ML estimates for possibly hypothetical materials

Within ML-r2SCAN, Ag1 Ge1 O5 Sb1 Sr1 (R3, no. 146) is found to have a hole Frohlich coupling of 5.1.
S4 Te1 Th1 (P2/m, no. 10) was studied in ML-r²SCAN+rVV10, where its mean sound speed equals 2.05 km/s.
Cs2 F6 Ge1 (Fm3̄m, no. 225) was studied in ML-r2SCAN, where its vibrational free energy (100 K) equals 40.2 meV/atom.
KMgGaF6 (P-31c) was studied in ML-r²SCAN shifted to the HSE06 gap, where its refractive index at long wavelengths equals 1.370.